Predictions of a model fitted to DFT (not first-principles results).

Task: estimate the ML-r2SCAN result for the (100) surface plane of CsZr$_2$Ti$_3$NbO$_{13}$ (space group #2).
Answer: ionization potential 5.6 eV

Q: What does ML-r2SCAN give for the (100) surface plane of Ag$_3$SnTe$_3$ (space group #14)?
A: The ionization potential is 5.1 eV.